Estimates, from a fitted model

For each compound: ML-estimated refractive index; ML-estimated shear modulus μ [GPa]; ML-estimated CTE [10⁻⁶ K⁻¹]; ML-estimated forbidden gap [electronvolts]
KHgCl3 is 1.73, 8.5, 32.2, 3.77
LiBrO3 is 1.71, 19.4, 43.2, 5.66
RbSr2Sb3O10 is 1.86, 67, 9.9, 3.69
orthorhombic La2NI3 (Ibam) is 2.26, 13.3, 19.4, 3.38
cubic NH4FeF3 (Pm-3m) is 1.49, 20.2, 20.2, 3.97
K3TiF6 is 1.39, 16.7, 23.9, 2.91
LiH2PS3 is 1.94, 6.5, 26.6, 4.02
ZnMgGeO4 is 1.75, 51, 5.8, 5.10
MgGeAs2 is 3.24, 27.4, 5.2, 1.49
CeHAs2O7·3H2O is 1.61, 19.6, 14.5, 4.56
Cl14P2Se is 1.89, 4.80, 33.0, 3.07
trigonal KAl(CrO4)2 (P321) is 1.90, 22.4, 19.5, 2.48
LaGaSnO5 is 1.95, 59, 7.9, 4.04
Sr0.4Cd0.6F2 is 1.49, 28.6, 18.2, 7.36
orthorhombic Pr4Au2O9 (Pbcn) is 2.26, 54, 10.1, 2.06
Na2Zn2(WO4)3 is 1.88, 29.7, 12.9, 4.03
SrBr2(H2O)2 is 1.71, 12.9, 27.5, 6.02
Cs2CuMo2O14H12 is 1.65, 11.0, 21.2, 2.88
In0.46Ga0.54Sb is 4.06, 27.0, 6.2, 0.38
RbCdCl0.06Br2.94 is 1.80, 9.5, 29.7, 3.99
Pb0.387Ge0.129Mn0.398Ca0.085F2 is 1.62, 23.8, 17.9, 4.90